Estimates from a network trained on simulations for real and hypothetical materials (not simulated directly).

formula & space group & case & functional & remark & result \\
\hline
YTaZrO$_x$ glass (Y:Ta:Zr = 48:29:23) & - & - & ML-r²SCAN+rVV10 & a learned potential made the glass & Young's modulus 117 GPa \\
Zn(10-10)/1L GeSe contact & - & - & ML-r²SCAN+rVV10 & - & W$_{ad}$ (unrelaxed) 0.56 J/m² \\
Fm-3m KF(100) on P21/m Zn3Mo2O9(10-2) & - & - & ML-r²SCAN+rVV10 & this method failed a lab check & work of interfacial separation 0.49 J/m² \\
film of Ba(110) on TiO2-terminated BaTiO$_3$(001) & - & - & ML-r²SCAN+rVV10 with HSE06 band edges & - & φ$_{Bn}$ -0.24 eV \\
Ru(0001)/1L GaS contact & - & - & ML-r²SCAN+rVV10 with HSE06 band edges & this method failed a lab check & φ$_{Bn}$ 0.82 eV \\
AgBO$_2$ & Cc & Si$_\text{B}$ center & ML-r²SCAN with HSE06 band edges & further charges may be stable & (0/-) defect level above the top of the valence band 1.09 eV \\
amorphous Sb55S13Te32 & - & - & ML-r²SCAN with HSE06's shift & a learned potential made the glass; this method failed a lab check & estimated Tauc optical gap 0.47 eV \\
BiAg$_3$Y$_2$S$_6$ & C2/m & - & ML-r2SCAN meta-GGA & - & optical permittivity ε$_{opt}$ 8.9 \\
amorphous Ge43Sb5S52 & - & - & ML-r²SCAN+D3 & a learned potential made the glass & estimated gap without tail states 1.72 eV \\
Sc$_4$Ce$_2$Li$_4$S$_{11}$ & P-1 & - & ML-r²SCAN+rVV10 & - & electron effective mass 0.85 m0 \\
Pb$_2$HfSr$_3$Cl$_{14}$ & P-31c & - & ML-HSE06 hybrid DFT & - & estimated band gap E$_g$ 4.96 eV \\
film of Li(110) on KBr(001) & - & - & ML-r²SCAN+rVV10 & this method failed a lab check & work of separation (WoS) 0.23 J/m² \\
Ca2MgNb2 & C2/m & (100) surface & ML-DFT (PBEsol) & - & electron work function 2.84 eV \\
PbTiSiO$_x$ glass (Pb:Ti:Si = 38:32:30) & - & - & ML-r²SCAN+rVV10 & a learned potential made the glass & mass density 5.35 g/cm³ \\
Pd$_2$Si(0001)/cubic ZrO$_2$(111) interface & - & - & ML-r²SCAN+rVV10 with HSE06 band edges & this method failed a lab check & φ$_{Bn}$ 1.07 eV \\
LiCaAlSb2 & P3m1 & - & ML-r2SCAN meta-GGA & - & modulus of rigidity 28.6 GPa \\